Calculated results with some random noise added

| Compound | Case | Theory | +2/0 ionization level above the VBM [eV] |
|---|---|---|---|
| monoclinic HfO2 | Y occupying one Hf site adjacent to a single C atom replacing O | approximate HSE06 | 3.03 |